Al-Pd-Zn compound Al<sub>5</sub>PdZn<sub>2</sub> in Fmm2, orthorhombic
functional: ML-r2SCAN
interband ε2 (1.5 eV): 39

W-Cu-Sn compound W<sub>2</sub>CuSn in P2<sub>1</sub>/m, monoclinic
functional: ML-r2SCAN
interband ε2 (1.5 eV): 27

Zr<sub>12</sub>ZnMo<sub>3</sub>Ru<sub>6</sub>Rh<sub>10</sub> in P3, trigonal
functional: ML-r2SCAN
interband ε2 (1.5 eV): 31

Mg-Zn-Al compound Mg<sub>14</sub>ZnAl in P4/mmm, tetragonal
functional: ML-r2SCAN
interband ε2 (1.5 eV): 22

Sc<sub>6</sub>CoBi<sub>2</sub>P<sub>2</sub>Rh<sub>4</sub> in Cmmm, orthorhombic
functional: ML-r2SCAN
interband ε2 (1.5 eV): 20

Ca2PtAs2 in C2/m
functional: ML-r2SCAN
interband ε2 (1.5 eV): 10

silver tin selenide Ag<sub>2</sub>SnSe<sub>3</sub> in Imm2, orthorhombic
functional: ML-r2SCAN+rVV10
interband ε2 (1.5 eV): 4.6

palladium sulfide Pd<sub>2</sub>S in P4/mmm, tetragonal
functional: ML-r2SCAN+rVV10
interband ε2 (1.5 eV): 18